We used a machine-learned model to estimate what the named method would give for every value below; these are not calculations or measurements. Some random noise has been added.

For the relaxed work of separation (impurity left on the energetically preferred surface) for Sn(100)/SiO2(111) (α-cristobalite type) with 4.8 atoms of nitrogen per square nanometre between film and substrate (remark: this method failed a lab check: a work of adhesion's change between two substrates), the surrogate r2SCAN+rVV10 value is about 1.0 J m⁻².
When a single tantalum interstitial at the plane of contact between CaSi and Si(110) (remark: an idealized interface) is treated with surrogate r2SCAN, the dopant segregation energy is about -0.6 eV.
The binding energy (neutral defects, positive = bound) for the (Cu(Ge) + Pt(Ge)) complex in diamond-cubic germanium (Fd-3m), according to surrogate HSE06, is -0.08 eV.
If you need the segregation energy (minimum dopant energy over interface sites minus its energy within the semiconductor) for one niobium atom in an interstitial position at the amorphous Ta0.6Si0.4O2.3/Si(001) interface (remark: an idealized interface; a learned potential made the glass), surrogate r2SCAN gives 0.2 eV.
This section concerns an As–H defect pair (As_Ge–H_Si) in zinc-blende Si₀.₅Ge₀.₅ (compositionally ordered alloy), whose binding energy (positive if they attract) (between neutral defects) in surrogate HSE06 is 1.6 eV.
For the binding energy of the complex (neutral defects, energy cost of separating the pair) for the Mn_Si-P_Si associate in diamond cubic Si, the surrogate HSE06 value is 2.1 eV.
This section concerns Sn-terminated 211 MAX-structured Zr2SnC(0001) covered first with 2.2 atoms of silicon per square nanometre and then with Pb(001) (remark: not checked against measurements), whose work of adhesion (energy per area to part the interface into relaxed surfaces, leaving the impurity where the energy is lower) in surrogate r2SCAN is 0.54 J m⁻².
The predicted relaxed separation work for a film of CuAu(101) on tugarinovite-structured MoO2(-101) with 7.4 atoms/nm² of chromium at the interface (remark: not checked against measurements), using surrogate r2SCAN, is 1.5 J m⁻².
Checked the surrogate HSE06 binding energy for neutral pair from neutral constituents (positive = bound) for H$_{i}$–La$_{Si}$ in 4H-silicon carbide and got 4.5 eV.
Surrogate r2SCAN | the interface between Ba(110) and rock salt-structured MgO(001) containing fluorine at an areal density of 9.5 nm^-2 (remark: not checked against measurements) | film-substrate work of separation (including relaxation, with the impurity remaining on the surface where it is more stable) | about 0.3 J m⁻²
What does surrogate HSE06 give for the E_bind for neutral defects (> 0 is attractive) of a vacancy of Cu next to S on O's site in Cu2O (Pn-3m)? 0.6 eV.
For interstitial Pd next to interstitial Ru in diamond-cubic Ge (Fd-3m), the binding energy (positive if they attract) (between neutral defects) expected from surrogate HSE06 is about 0.5 eV.
For the boron interstitial at the interface between V (bcc) and Si(110) (remark: an idealized interface), the best-site segregation energy at the surrogate r2SCAN level of theory is -3.38 eV.
Evaluating the binding energy (positive if they attract) (between neutral defects) for a substitutional calcium dopant neighboring platinum in an interstitial position (Ca_Si–Pt_i) in diamond cubic elemental silicon (Fd-3m, #227) with surrogate HSE06 gives about 2.7 eV.
